Formula & Symmetry & System & Theory & Adsorption energy of C by r2SCAN [eV] \\
\hline
SrMgCu$_{2}$ & R$\bar{3}$m & (0001)-oriented surface & ML-DFT-r2SCAN & 3.1 \\